IrGa on AlGaAs2(001) / ML-r2SCAN with HSE06 band edges (remark: this method failed a lab check) / electron barrier 0.9 eV
Zr(0001) on LiYF4(112) (scheelite structure) / ML-r2SCAN+rVV10 with HSE06 band edges / electron barrier 3.2 eV
La4Pt3Si [Pmm2], (010) surface / ML-r²SCAN / surface energy 0.9 J/m²
Rb₂ZnHg₂Se₄ [C2/m, monoclinic] / ML-r2SCAN+rVV10 / mean electron mass 0.25 electron masses
CdTe(110)/SrZrN₂(101̄4) interface / ML-r2SCAN+rVV10 with HSE06 band edges / valence offset (film less substrate) -0.3 eV
Cs₂ThTe₃ [C2/m, monoclinic] / ML-r2SCAN+rVV10 / hole mass 1.8 m_e
HgRhBi(111) slab [Pnma, orthorhombic] / ML-r2SCAN+rVV10 / work function 4.2 eV
glassy Hf₂₂.₁Zr₇.₅Bi₄.₄O₆₅.₉ / ML-r2SCAN+rVV10 (remark: a learned potential made the glass) / density 8.6 g/cm³
glassy Sc₂₅Nb₁₀.₇O₆₄.₃ / ML-r2SCAN+rVV10 (remark: a learned potential made the glass) / formation energy -3.5 eV/atom
HfNbONSe2 [P21] / ML-G0W0 with spin-orbit coupling / estimated band gap 1.8 eV
Zr₈Ge₄PdPt₃ [P6̄2m, hexagonal] / ML-r2SCAN+rVV10 / estimated band gap 0.0 eV
Pr6BeCd4Sb2Pd16Pt3 [R-3m] / ML-r²SCAN / bulk modulus 120 GPa
La₉Fe₃Si₂PtSe₇S₁₄ [P1̄, triclinic], silicon-on-iron antisite defect (Si_Fe), in the growth limit that most favours this defect / ML-r2SCAN+rVV10 with HSE06 band edges (remark: further charges may be stable) / formation energy with Fermi level in mid gap 1.0 eV
Cu₃VO₄ (copper(I) vanadate) [P2₁/c, monoclinic] / ML-HSE / electronic permittivity 6.1
Cd₁₄SnS₁₆(110) slab [I4̄2m, tetragonal] / ML-r2SCAN+rVV10 / ionization potential 6.3 eV
BaAg₂As₂ [I4/mmm, tetragonal] / ML-r²SCAN / shear modulus 23 GPa